Machine-learning estimates, not calculations

| formula | symmetry | system | method | migration barrier [eV] |
|---|---|---|---|---|
| 3C-silicon carbide | - | cobalt hopping between interstitial positions, singly positive | ML-HSE | 2.78 |
| rhombohedral yttrium oxyfluoride | - | ruthenium hopping between interstitial positions, singly positive | estimated r²SCAN | 2.16 |
| zircon-type ZrSiO<sub>4</sub> | - | carbon hopping between interstitial positions, net charge 0 | estimated r²SCAN | 1.43 |
| β-silicon nitride | - | zirconium hopping between interstitial positions, net charge +4 | ML-estimated r²SCAN | 0.76 |
| zinc-blende cadmium telluride | - | tin hopping between interstitial positions, doubly positive | estimated r²SCAN | 0.9 |
| zinc-blende boron arsenide | - | diffusion of the Ge<sub>B</sub>-V<sub>B</sub> complex, singly negative | estimated HSE | 3.78 |
| orthorhombic yttrium fluoride | - | calcium hopping between interstitial positions, doubly positive | estimated r²SCAN | 1.6 |
| zinc-blende ZnTe | - | silicon hopping between interstitial positions, net charge +4 | ML-r²SCAN | 1.31 |
| ZrO2 | P42/nmc | Pd migration by the interstitial mechanism, tetragonal, charge +2 | ML-HSE | 2.11 |
| bixbyite indium oxide | - | nitrogen hopping between interstitial positions, triply negative | ML-predicted HSE | 2.11 |
| wurtzite gallium nitride | - | boron hopping between interstitial positions, singly negative | ML-estimated HSE | 1.82 |
| bcc molybdenum | - | diffusion of the B<sub>Mo</sub>-V<sub>Mo</sub> complex | ML-predicted r²SCAN | 1.4 |
| zinc-blende ZnSe | - | ruthenium hopping between interstitial positions, net charge 0 | ML-estimated HSE | 0.86 |
| Al2O3 | R-3c | Sb migration by the interstitial mechanism, corundum, charge 0 | ML-estimated r²SCAN | 1.4 |
| diamond-cubic carbon | - | niobium hopping between interstitial positions, doubly positive | surrogate r²SCAN | 2.55 |
| α-quartz germanium dioxide | - | antimony hopping between interstitial positions, singly negative | ML-estimated r²SCAN | 1.18 |
| rutile titanium dioxide | - | arsenic hopping between interstitial positions, singly negative | ML-estimated HSE | 0.93 |
| bixbyite scandium oxide | - | tin hopping between interstitial positions, net charge 0 | estimated r²SCAN | 1.27 |
| orthorhombic disilicon dinitride oxide | - | tellurium hopping between interstitial positions, doubly positive | estimated HSE | 0.96 |
| Ti | P63/mmc | Na migration by the vacancy mechanism, hcp, on Ti's site, paired with a vacancy of Ti | ML-r²SCAN | 0.87 |
| Ge | Fd-3m | Fe migration by the interstitial mechanism, diamond-cubic, charge +2 | estimated HSE | 0.49 |
| zinc-blende indium phosphide | - | nitrogen hopping between interstitial positions, doubly positive | surrogate r²SCAN | 1.5 |
| wurtzite beryllium oxide | - | diffusion of the Te<sub>O</sub>-V<sub>O</sub> complex, doubly positive | surrogate HSE | 3.91 |
| ordered crystalline IGZO | - | platinum hopping between interstitial positions, net charge 0 | ML-predicted HSE | 1.29 |